Surrogate-model predictions

{"compound": "zinc-blende ZnTe", "system": "fluorine on the tellurium site paired with titanium on the zinc site", "method": "estimated HSE06", "binding energy, neutral complex from neutral partners [eV]": 0.67}
{"compound": "m-HfO2", "system": "Mn interstitial beside a F atom occupying an O site", "method": "ML-HSE06", "complex binding energy for total charge 0 [eV]": 0.55}
{"compound": "monoclinic ZrO2", "system": "W on Zr's site next to interstitial Li", "method": "ML-HSE06", "binding energy (attraction positive) for W_Zr(+2) + Li_i(+1) → W_Zr–Li_i(+3) [eV]": -0.1}
{"compound": "α-Al2O3", "system": "Cr interstitial beside a missing O atom", "method": "ML-HSE06", "pair binding energy at total charge +1 [eV]": 1.77}
{"compound": "low quartz (SiO2)", "system": "Se_O-Zr_Si pair", "method": "ML-estimated HSE06", "binding energy (positive if they attract) (between neutral defects) [eV]": 0.14}
{"compound": "3C-SiC", "system": "extra Cl atom between lattice sites and one O atom in place of a host C atom on neighbouring sites", "method": "ML-HSE06", "pair binding energy for a Fermi level at the valence band's top [eV]": -0.67}
{"compound": "hafnon, HfSiO4", "system": "Zn_Si substitution next to Zr in place of one Hf atom", "method": "ML-estimated HSE06", "pair binding energy at total charge -3 [eV]": -0.63}
{"compound": "Si2N2O", "space_group": "Cmc21", "system": "La_Si-Ta_Si complex", "method": "ML-HSE06", "energy released by the reaction La_Si(-1) + Ta_Si(+1) → La_Si–Ta_Si(0) [eV]": 1.1}
{"compound": "diamond cubic Si", "system": "Cl atom occupying a Si site next to a Pt_Si substitution", "method": "surrogate HSE06", "binding energy of the neutral pair [eV]": 2.03}
{"compound": "bulk hexagonal BN", "system": "1NN complex of Ti substituting for B with one W atom in place of a host B atom", "method": "ML-estimated HSE06", "binding energy (positive if they attract) (Ti_B(-1) + W_B(-1) → Ti_B–W_B(-2)) [eV]": 0.89}
{"compound": "zinc-blende GaAs", "system": "Sc on Ga's site next to Sn on Ga's site", "method": "ML-HSE06", "binding energy (positive if they attract) (Sc_Ga(0) + Sn_Ga(+1) → Sc_Ga–Sn_Ga(+1)) [eV]": 0}
{"compound": "CuAu-type InGaAs2", "system": "complex of a Cu atom occupying a Ga site and a S_As substitution, an ordered alloy", "method": "ML-predicted HSE06", "binding energy (positive if they attract) (Cu_Ga(-2) + S_As(+1) → Cu_Ga–S_As(-1)) [eV]": 0.9}
{"compound": "zinc-blende GaP", "system": "first-neighbour pair formed by an extra Cu atom between lattice sites and the C_Ga substitutional defect", "method": "ML-predicted HSE06", "stabilization energy of the pair in C_Ga(-1) + Cu_i(0) → C_Ga–Cu_i(-1) [eV]": 1.62}
{"compound": "zinc-blende GaSb", "space_group": "F-43m", "system": "Cu substituting for Ga beside substitutional B on the Ga sublattice", "method": "estimated HSE06", "binding energy (positive if they attract) (between neutral defects) [eV]": 0.03}
{"compound": "diamond-cubic Ge", "system": "P_Ge-C_i complex", "method": "estimated HSE06", "pair binding energy for a Fermi level at the valence band's top [eV]": 0.4}
{"compound": "zinc-blende ZnSe", "system": "first-neighbour pair formed by the Si-on-Se substitution and the Cl-on-Se substitution", "method": "ML-predicted HSE06", "binding energy in the neutral charge state [eV]": 1.87}